Estimated by a model fitted to DFT

[estimated r²SCAN+rVV10] tetragonal MoO2(001) covered by tetragonal MoB(001): interfacial work of separation = 2.16 J/m2
[estimated r²SCAN+rVV10] cubic TiN(100) covered by orthorhombic CoB(001): interfacial work of separation = 2.64 J/m2
[estimated r²SCAN+rVV10] Cr(110)/Si3N4(0001) (α-silicon nitride structure) interface (remark: this method failed its lab check): interfacial work of separation = 3.16 J/m2
[estimated r²SCAN+rVV10] P63/mmc TiSe(10-10) on I4/mmm MoSi2(001): interfacial work of separation = 1.4 J/m2